Estimated by a model fitted to DFT

| compound | theory | remark | work of separation [J/m²] |
|---|---|---|---|
| molybdenum ditelluride (001) [P2<sub>1</sub>/m] with a ditungsten carbide (010) [Pbcn] overlayer | ML-r2SCAN+rVV10 | - | 1.66 |
| argon(100) [Fm-3m] with a Na<sub>2</sub>HgO<sub>2</sub>(001) [I4/mmm] overlayer | ML-r2SCAN+rVV10 | - | 0.08 |
| SiGe(110) [F-43m] with an YMg(100) [Pm-3m] overlayer | ML-r2SCAN+rVV10 | this method failed a lab check: work of separation | 2.89 |
| Pt<sub>3</sub>Sn(111)/tin monoxide (001) (litharge structure) interface | ML-r2SCAN+rVV10 | this method failed a lab check: a work of adhesion's change between two substrates | 1.5 |
| LiPd(0001) [P-6m2] with a titanium monosilicide (001) [Pnma] overlayer | ML-r2SCAN+rVV10 | - | 3.21 |
| yttrium(0001)/lithium gallate (010) (β-NaFeO2 structure) interface | ML-r2SCAN+rVV10 | this method failed a lab check: a work of adhesion's change between two substrates | 2.7 |
| Fd-3m LaMg2(110) on Fm-3m ZrO2(110) | ML-r2SCAN+rVV10 | this method failed a lab check: work of separation | 1.98 |
| tantalum nitride (10-10) [P-6m2] with an erbium(0001) [P6<sub>3</sub>/mmc] overlayer | ML-r2SCAN+rVV10 | - | 3.61 |